Rough figures, taken from calculations and perturbed at random

The complex formed by a Lu-on-Hf substitution and an Y-on-Hf substitution in baddeleyite-type HfO<sub>2</sub> was studied in approximate DFT-HSE06, where its pairing energy (energy released on pairing) for Fermi level in the middle of the gap equals -0.09 eV.
Within approximate DFT-HSE06, the complex formed by a Be-on-Ga substitution and a Ge-on-Ga substitution in β-Ga<sub>2</sub>O<sub>3</sub> [#12] is found to have a pairing energy (energy released on pairing) for neutral pair from neutral constituents of 3.32 eV.